TaC/AlSb(110) contact
functional: ML-DFT-r2SCAN
interface energy: 1.5 J/m2

ZrBi/Ga₂AsP(110) contact
functional: ML-DFT-r2SCAN
interface energy: 0.2 J/m2

PdCu/BeTe(001) contact
functional: ML-DFT-r2SCAN
interface energy: 0.5 J/m2

GdB₆/3C-SiC(110) contact
functional: ML-DFT-r2SCAN
interface energy: 2.5 J/m2

Lu₃Si₅/GaN(000-1) contact
functional: ML-DFT-r2SCAN
interface energy: 0.0 J/m2

ZrGa on InP(001)
functional: ML-DFT-r2SCAN
interface energy: -0.5 J/m2

Mo₂N/AlAs(001) contact
functional: ML-DFT-r2SCAN
interface energy: 1.1 J/m2

ZrSi2 on InAlAs2(110)
functional: ML-DFT-r2SCAN
interface energy: 0.6 J/m2

TiNi on Si(001)
functional: ML-DFT-r2SCAN
interface energy: -0.1 J/m2

PtGa2 on Si(110), with segregated P
functional: ML-DFT-r2SCAN
interface energy: 0.6 J/m2

ErAu2 on Si(110)
functional: ML-DFT-r2SCAN
interface energy: 0.8 J/m2

K/H-terminated diamond(001) contact
functional: ML-DFT-r2SCAN
interface energy: 0.6 J/m2

W/6H-SiC(000-1) contact
functional: ML-DFT-r2SCAN
interface energy: 2.5 J/m2

NbAu₂/BP(001) contact
functional: ML-DFT-r2SCAN
interface energy: 1.4 J/m2

Co₂Si/ZnO(10-10) contact
functional: ML-DFT-r2SCAN
interface energy: 1.7 J/m2

ZrB₁₂/GaSb(110) contact
functional: ML-DFT-r2SCAN
interface energy: 1.4 J/m2